Predictions of a model fitted to DFT for materials that may not exist.

SnBeAg2S4 (I-4, no. 82), Al_Be | ML-DD-RSH-CAM (remark: further charges may be stable) | transition level above valence band (+1/0): 2.48 eV
pyrite-type ZnO2, Cl_O | ML-r²SCAN with HSE06 band edges (remark: further charges may be stable) | transition level above valence band (+1/0): 0.97 eV
HgAg2GeTe2S2 (C2, no. 5), H_i | ML-r²SCAN+rVV10 with HSE06 band edges (remark: further charges may be stable) | transition level above valence band (+1/0): 0.84 eV
ZnSiAsP (I212121), As vacancy | ML-HSE06 (remark: further charges may be stable) | transition level above valence band (+1/0): 0.69 eV
SnHfSe2O7 (C2, no. 5), N_O | ML-r²SCAN with HSE06 band edges (remark: further charges may be stable) | transition level above valence band (+1/0): 0.68 eV
Al4SrO7 (Pnma, no. 62), O_i | ML-HSE06 (remark: further charges may be stable) | transition level above valence band (+1/0): 0.95 eV
MnCo3S4 (P-43m, no. 215), N_S | ML-HSE06 (remark: further charges may be stable) | transition level above valence band (+1/0): 0.23 eV
CaSrSi (Pnma, no. 62), La_Ca | ML-DD-RSH-CAM (remark: further charges may be stable) | transition level above valence band (+1/0): 0.81 eV
NiLiTb3S7 (P63, no. 173), Zr_Tb | ML-r²SCAN with HSE06 band edges (remark: further charges may be stable; 4f levels left out) | transition level above valence band (+1/0): 1.31 eV
Ga5Y3O12 (Ia-3d, no. 230), Ga_Y | ML-r²SCAN with HSE06 band edges (remark: further charges may be stable) | transition level above valence band (+1/0): 1.05 eV
SiOS (Cmmm, no. 65), As_Si | ML-r²SCAN+rVV10 with HSE06 band edges (remark: further charges may be stable) | transition level above valence band (+1/0): 2.19 eV
GaAlF6 (R-3), O on F's site | ML-r²SCAN with HSE06 band edges (remark: further charges may be stable) | transition level above valence band (+1/0): 1.96 eV
YAP (AlYO3), Si_Al | ML-DD-RSH-CAM (remark: further charges may be stable) | transition level above valence band (+1/0): 7.88 eV
Sn2Ba3 (P43212, no. 96), Sb_Sn | ML-HSE06 (remark: further charges may be stable) | transition level above valence band (+1/0): 0.66 eV
Sc2LaN3 (P-3m1, no. 164), Sc_i | ML-r²SCAN with HSE06 band edges (remark: further charges may be stable) | transition level above valence band (+1/0): 0.76 eV
Sr3As2P4 (Pnnm, no. 58), Nd_Sr | ML-r²SCAN+rVV10 with HSE06 band edges (remark: further charges may be stable; 4f levels left out) | transition level above valence band (+1/0): 1.00 eV
ordered In0.5Al0.5P (P-4m2, no. 115), Si_Al | ML-DD-RSH-CAM (remark: further charges may be stable) | transition level above valence band (+1/0): 2.32 eV
SnBaO3 (Pm-3m, no. 221), Ni_Sn | ML-HSE06 (remark: further charges may be stable) | transition level above valence band (+1/0): 0.35 eV
orthorhombic Mo3Al2O12, Li_i | ML-r²SCAN with HSE06 band edges (remark: further charges may be stable) | transition level above valence band (+1/0): 4.19 eV
InCuSe2 (I-42d, no. 122), Se_In | ML-HSE06 (remark: further charges may be stable) | transition level above valence band (+1/0): 0.30 eV
In2Cu2SeS3 (C2, no. 5), Mg_Cu | ML-HSE06 (remark: further charges may be stable) | transition level above valence band (+1/0): 1.06 eV
Al2ScYO6 (C2/c, no. 15), v_Al | ML-DD-RSH-CAM (remark: further charges may be stable) | transition level above valence band (+1/0): 2.63 eV
SnY2Se4 (Fd-3m, no. 227), I_Se | ML-HSE06 (remark: further charges may be stable) | transition level above valence band (+1/0): 1.52 eV
CaSnF6 (Fm-3m), Sb on Sn's site | ML-HSE06 (remark: further charges may be stable) | transition level above valence band (+1/0): 5.71 eV